ML bismuth telluride in contact with thallium(10-10); ML-r2SCAN+rVV10 with HSE06 band edges (remark: this method failed a lab check); n-type Schottky barrier height: -0.81 eV
In2NiLa in #63, neutral lanthanum monovacancy, La-rich growth conditions; ML-DFT-r2SCAN; formation enthalpy: 2.96 eV
gallium nitride–a-Zr0.9Pr0.1O1.95 interface; ML-r2SCAN with hybrid band edges (remark: a learned potential made the glass; this method failed a lab check; 4f levels left out); ΔE_c (Zr0.9Pr0.1O1.95 minus GaN): 1.37 eV
(2 1 1)-oriented PtSr4Sb2 surface in #122, from the bulk band edges; ML-r2SCAN+rVV10; ionization potential (IP): 3.23 eV